Calculated results with some random noise added

* α-quartz GeO2 [P3121], H_i interstitial beside the O vacancy: approximate HSE06 binding energy (positive if they attract) (v_O(0) + H_i(+1) → v_O–H_i(+1)) 0.17 eV